Estimated by a model fitted to DFT

hexagonal GaN, interstitial Be next to interstitial Li / estimated HSE06 / binding energy (positive if they attract) (between neutral defects): -0.13 eV
MgO in Fm-3m, nearest-neighbor pair of Sc on the Mg site and In on the Mg site / ML-HSE06 / complex binding energy, In_Mg(0) + Sc_Mg(0) → In_Mg–Sc_Mg(0): 0.4 eV
2H-WS2, Ga in place of one W atom paired with a Te_S substitution / ML-estimated HSE06 / binding energy for all-neutral constituents: 0.45 eV
cubic ZnS, B_Zn-Si_Zn pair / ML-predicted HSE06 / binding energy (positive if they attract) (Fermi level at mid-gap): -0.55 eV
Si2N2O in Cmc21, nearest-neighbor pair of a H_i interstitial and La on the Si site / ML-HSE06 / binding energy for E_F pinned at the conduction band's bottom: -0.33 eV
4H-SiC in P63mc, Al substituting for C and interstitial F on neighbouring sites / ML-estimated HSE06 / pair binding energy at total charge +1: 2.01 eV
diamond cubic Si in Fd-3m, interstitial Co as a nearest neighbour of Cr at an interstitial site / ML-HSE06 / charge-neutral pair binding energy: 0.58 eV
2H-MoS2 in P63/mmc, Ga on the Mo sublattice adjacent to a single Se atom replacing S / surrogate HSE06 / association energy for Ga_Mo(-1) + Se_S(0) → Ga_Mo–Se_S(-1): 0.05 eV